{"formula": "Ag2Ga2SeS3", "sg": "C2", "case": "substitutional Si on the Ga site (SiGa)", "xc": "ML-hybrid DFT (HSE06)", "remark": "further charges may be stable", "(0/+1) CTL above the VBM [eV]": 2.0}
{"formula": "BeO", "sg": "R3c", "case": "vacant O site (VO)", "xc": "ML-r2SCAN with HSE06 band edges", "remark": "further charges may be stable", "(0/+1) CTL above the VBM [eV]": 4.2}
{"formula": "VO(PO4)", "sg": "P4/n", "case": "Cl on O's site", "xc": "ML-hybrid DFT (HSE06)", "remark": "further charges may be stable", "(0/+1) CTL above the VBM [eV]": 1.5}
{"formula": "Co2As2TeSe", "sg": "P21", "case": "substitutional Mg on the As site (MgAs)", "xc": "ML-r2SCAN+rVV10 with HSE06 band edges", "remark": "further charges may be stable", "(0/+1) CTL above the VBM [eV]": 0.2}